Predictions of a model fitted to DFT.

TiN(100)/Cu2CdGeSe4(001) stack by ML-r²SCAN+rVV10 (remark: this method failed a lab check) → ideal work of separation 0.88 J m⁻²
monoclinic Rh4Ni3Cr2 in C2/m by ML-r²SCAN → formation energy per atom -0.03 eV/atom
monoclinic Mg4Ni8Ge4NS15 in Cm, (1 0 0) slab by ML-r²SCAN → E_surf 0.61 J m⁻²
La6Co2Sb in Immm by ML-r²SCAN → intraband plasma frequency 1.77 eV
B0.54Si0.37Ca0.09Ox glass by ML-r²SCAN+rVV10 (remark: a learned potential made the glass) → Young's modulus 43.0 GPa
trigonal CdZn2O3 in P-3m1, (10-12) slab, from the bulk band edges by ML-HSE → ionization potential 5.88 eV
CsK3Ba4Te6 in P-1 by ML-r²SCAN+rVV10 → average LTC at 300 K excluding isotope scattering, from r2SCAN Boltzmann transport calculations 1.30 W/(m K)
tetragonal Ta5As4 in I4/m, (1 1 0) slab by ML-r²SCAN+rVV10 → workfunction 3.96 eV